Task: estimate the ML-GW (G0W0 from HSE06) result for tetragonal AgHg₂GaS₄ (I4̄2m).
Answer: predicted energy band gap 1.41 eV

Q: What does ML-DFT-r2SCAN give for the (112) surface of tetragonal HoAg₅Si (P4/mmm)?
A: The surface energy σ is 1.05 J m-2.

Task: estimate the ML-DFT-r2SCAN result for melt-quenched amorphous Ga₁₉Ge₄As₁₁Te₆₆ (remark: a learned potential made the glass).
Answer: DC dielectric constant 22.8

Q: What does ML-r2SCAN+rVV10 give for the single-layer BiOBr/RhTe₂ interface?
A: The work of separation without relaxation is 0.23 J m-2.

Task: estimate the ML-r2SCAN+rVV10 result for bilayer YCl₃ (remark: this method failed a lab check).
Answer: separation work 0.149 J m-2

Task: estimate the ML-r2SCAN and r2SCAN+rVV10 result for monoclinic ordered Sn₀.₅Ge₀.₅Se₀.₅S₀.₅ (P2₁/m).
Answer: ε_inf 12.6

Task: estimate the ML-DFT-r2SCAN result for a-Mo₄₈W₉Co₈B₃₅ (remark: a learned potential made the glass).
Answer: ΔE_form -0.03 eV/atom

Task: estimate the ML-DFT-r2SCAN result for monoclinic Y₆Al₅Ge₂Pt₉ (P2₁/c).
Answer: heat of formation -1.25 eV/atom

Q: What does ML-DFT-r2SCAN give for SiO₂/HfO₂ (amorphous, oxide dipole layer with Mg/Zr = 50/50) (remark: a learned potential made the glass; this method failed a lab check; the HfO2 is largely crystalline)?
A: The V_t shift is -0.186 V.

Q: What does ML-DFT-r2SCAN give for the (011) surface of triclinic Ag₂Nb₄O₇(SeO₃)₄ (P1̄) (from the bulk band edges)?
A: The ionization energy is 6.68 eV.

Q: What does ML-HSE06+D3 give for orthorhombic Ag₂CdSiTe₄ (Pmn2₁)?
A: The predicted energy band gap is 1.30 eV.

Task: estimate the ML-r2SCAN+rVV10 result for PdF₄(110) on a MoP(101̄0) substrate (remark: this method failed a lab check).
Answer: interface separation energy 2.25 J m-2

Task: estimate the ML-DFT-r2SCAN result for tetragonal LiZnBeAlS₄ (I4̄) (temperature: 300).
Answer: direction-averaged phonon thermal conductivity of the isotopically pure crystal at 300 K from the Boltzmann transport equation with r2SCAN 17.7 W/m-K

Task: estimate the ML-DFT-r2SCAN result for trigonal FeRhGa (P3m1).
Answer: heat of formation -0.38 eV/atom

Task: estimate the ML-DFT-PBEsol result for the (001) surface of tetragonal VAgBe (P4/nmm).
Answer: WF 4.10 eV

Task: estimate the ML-r2SCAN+rVV10 result for orthorhombic Ag₂ScBiS₄ (Pmn2₁).
Answer: electron band mass 0.83 m_0

Task: estimate the ML-r2SCAN+rVV10 with HSE06 band edges result for Se vacancy in W8Se8S7O (P2) (remark: further charges may be stable).
Answer: acceptor level (0/-1) above E_v 1.26 eV

Task: estimate the ML-DFT-r2SCAN result for LaCdAsO (P4/nmm).
Answer: bulk modulus B_0 69 GPa

Q: What does ML-DFT-r2SCAN give for triclinic Zr₈N₇ (P1̄)?
A: The predicted energy band gap is 0.00 eV.

Q: What does ML-r2SCAN+rVV10 give for the Ir(111)/Ti-terminated 312 MAX-structured Ti₃AlC₂(0001) interface (remark: this method failed a lab check)?
A: The work of interfacial separation per unit area is 6.26 J m-2.

Task: estimate the ML-DFT-r2SCAN result for monoclinic Sr₂Au₇In₂ (C2/m).
Answer: heat of formation -0.50 eV/atom

Q: What does ML-r2SCAN+rVV10 with HSE06 band edges give for Sb(0001) on Cr₂O₃(0001) (remark: this method failed a lab check)?
A: The n-type barrier height is 2.31 eV.

Task: estimate the ML-DFT-r2SCAN result for Hf2IrAu (Amm2).
Answer: predicted energy band gap 0.00 eV

Task: estimate the ML-r2SCAN+rVV10 result for the Cu₃Au(111)/MnP-structured NiGe(210) interface (remark: this method failed a lab check).
Answer: work of interfacial separation per unit area 2.42 J m-2

Task: estimate the ML-DFT-r2SCAN result for the (001) surface of orthorhombic Y₁₅ZrSi₁₆ (Cmm2).
Answer: surface energy σ 1.19 J m-2

Q: What does ML-DFT-HSE06 give for triclinic Nb₃F₈·2H₂O (P1̄)?
A: The ε_inf is 3.01.

Q: What does ML-r2SCAN+rVV10 give for the (100) surface of monoclinic TlHP₂O₇ (P2₁/c)?
A: The ionization energy is 8.28 eV.

Q: What does ML-r2SCAN+rVV10 give for amorphous Ge42C29Sn23Zn6 oxide (remark: a learned potential made the glass)?
A: The ΔE_form is -1.80 eV/atom.

Task: estimate the ML-DFT-r2SCAN result for the (0001) surface of rhombohedral MgHf₃Fe₈ (R3m).
Answer: surface energy σ 2.29 J m-2

Task: estimate the ML model of a dielectric-dependent hybrid+SOC result for β-Al₀.₇₅In₀.₅Ga₀.₇₅O₃/β-(Al₀.₁₂₅Ga₀.₈₇₅)₂O₃ on a (010) β-Al₁.₅In₀.₂₅Ga₀.₂₅O₃ substrate (remark: this method failed a lab check).
Answer: conduction band offset of the second layer with respect to the first layer 0.38 eV

Task: estimate the ML-r2SCAN+rVV10 result for the (001) surface of tetragonal La₂AlSe₅ (P4/mmm).
Answer: surface energy σ 0.46 J m-2

Q: What does ML-DFT-r2SCAN give for the (103) surface of tetragonal ZrZn₂Si (P4/mmm)?
A: The hydrogen adsorption energy calculated with the r²SCAN functional is -0.48 eV.